Estimates, from a fitted model

For each compound: ML-estimated band gap [electron-volts]; ML-estimated ΔH_f [eV/atom]; ML-estimated highest zone-center phonon frequency [cm⁻¹]; ML-estimated Debye characteristic temperature [K]; ML-estimated rigidity modulus [GPa]
AgMg(PSe3)2 2.1 -0.44 481 192 16
SrNd2ZnS5 (strontium neodymium zinc sulfide) 2.5 -2.08 360 291 35
Mg0.3Zn0.7Se (magnesium zinc selenide) 3.1 -1.05 298 265 24
CoI2InO 1.9 -0.79 584 148 13
Ba2ScInBi6Se14 0.8 -0.83 224 179 19
O0.04N1.96 6.7 0.16 2484 94.7 1.4
VTe0.98Se0.02O4 1.9 -1.81 875 380 42
FeO2H1.8Li0.2 2.7 -1.29 3330 449 30